Approximate values from a learned model for known or invented materials (not calculations).

Crystal  Theory  Free energy of segregation to grain boundaries [eV]
Ca in Mo at 450 K  ML-r²SCAN  -1.5